# Approximate values from a learned model for materials that may not exist

We ran ML-r2SCAN on Rh₅Ir₂In₃Y₁₆ (Fm3̄m) and found that its daylight transmission at 10 nm thickness is 26.4 %. We ran ML-r2SCAN on Sc2MoC3 (Pbam) and found that its daylight transmission at 10 nm thickness is 33.0 %. When BaAg2ScS4 (Pnnn) is calculated with ML-r2SCAN, the daylight transmission at 10 nm thickness is 77.7 %. When MnCoAs₂ (P3̄m1) is calculated with ML-r2SCAN, the daylight transmission at 10 nm thickness is 28.3 %. When Ca2Pd2Ga3 (C2/m) is calculated with ML-r2SCAN, the daylight transmission at 10 nm thickness is 32.2 %. We ran ML-r2SCAN on Ti6ZnGa (P4/mmm) and found that its daylight transmission at 10 nm thickness is 22.9 %. When InPd₄Sr (F4̄3m) is calculated with ML-r2SCAN, the daylight transmission at 10 nm thickness is 24.1 %. When La₆Ge₄Bi₄Te₂Se₄O (C2/m) is calculated with ML-r2SCAN+rVV10, the daylight transmission at 10 nm thickness is 35.7 %. We ran ML-r2SCAN on Cu₅Zn₅Mg₄La (Pm) and found that its daylight transmission at 10 nm thickness is 23.3 %. We ran ML-r2SCAN on Zr2TiNb (Fm-3m) and found that its daylight transmission at 10 nm thickness is 31.0 %. When RhCu3Ga3 (P63/m) is calculated with ML-r2SCAN, the daylight transmission at 10 nm thickness is 28.4 %. We ran ML-r2SCAN+rVV10 on PdCo₃S₈ (C2/m) and found that its daylight transmission at 10 nm thickness is 27.1 %.